## BaO<sub>5</sub>SnY<sub>2</sub> (#71)
ML-r2SCAN+U results
remark: without LO-TO splitting
top zone-centre optical mode: 672 cm⁻¹

## Ga<sub>0.3125</sub>Al<sub>0.6875</sub>P/GaP<sub>0.3125</sub>As<sub>0.6875</sub> interface (substrate: GaP(001))
ML-HSE06 + SOC results
remark: this method failed a lab check
valence band offset ΔE<sub>v</sub> (positive if lower in GaAs<sub>0.6875</sub>P<sub>0.3125</sub>): -0.94 eV

## melt-quenched amorphous 81.7SiO<sub>2</sub>–18.3Sc<sub>2</sub>O<sub>3</sub> (mol%)
an ML model of a learned potential results
mass density: 2.58 g/cc

## Ag(111)/Mo-terminated SrMoO<sub>3</sub>(001)
ML-r2SCAN+rVV10 results
remark: this method failed a lab check
interface separation energy: 1.26 J/m2